Machine-learning estimates, not calculations

4H-SiC, P_Si-Be_i complex | surrogate HSE06 | binding energy for all-neutral constituents 0.29 eV
BN in P63/mmc, -2 state of Ge interstitial, hexagonal | ML-estimated r2SCAN | migration energy 0.65 eV
cuprite Cu2O, Fe replacing a Cu atom paired with a vacant Cu site | ML-predicted HSE06 (remark: shallow levels aren't counted) | ε(0/-1) measured down from the conduction band edge 0.25 eV
diamond cubic Si in Fd-3m, complex of Mn replacing a Si atom and a S_Si substitution | ML-predicted HSE06 (remark: shallow levels aren't counted) | transition level for +1/0 relative to the VBM 0.97 eV
Hf0.5Zr0.5O2 in hafnia's polar orthorhombic form, with Hf and Zr in alternate (001) planes, one Si atom in place of a host Hf atom directly beside substitutional F on the O site | surrogate HSE06 | fixed-charge binding energy for F_O(+1) + Si_Hf(0) → F_O–Si_Hf(+1) 0.54 eV
bixbyite In2O3, nearest-neighbor pair of a Li atom at an interstitial site and a V_O vacancy | estimated HSE06 (remark: shallow levels aren't counted) | transition level above valence band (+2/+1) 2.27 eV
β-Ga2O3, complex of carbon substituting for gallium and a chlorine atom at an interstitial site | estimated HSE06 | association energy for C_Ga(+2) + Cl_i(+1) → C_Ga–Cl_i(+3) 0.7 eV
o-HfO2 in Pca21, complex of F substituting for O and P substituting for O | ML-estimated HSE06 | reaction energy gain for F_O(+1) + P_O(+5) → F_O–P_O(+6) -0.57 eV
In0.5Ga0.5As, with In and Ga in alternate (001) planes (the real alloy is mostly random), Be on Ga's site next to Na on In's site | surrogate HSE06 | pair binding energy (Be_Ga(-1) + Na_In(-2) → Be_Ga–Na_In(-3)) -0.58 eV
sinoite (Si2N2O), Cd on Si's site next to Ga on Si's site | ML-estimated HSE06 | complex binding energy with E_F at the valence band's top 0.51 eV
germanium dioxide in P42/mnm, interstitial vanadium diffusion, rutile, neutral charge state | ML-HSE06 | migration barrier 0.86 eV
wurtzite ZnO in P63mc, 1NN complex of Sn at a site normally held by Zn with an extra Cu atom between lattice sites | surrogate HSE06 (remark: shallow levels aren't counted) | thermodynamic charge transition level (+4/+3) from the valence band 0.11 eV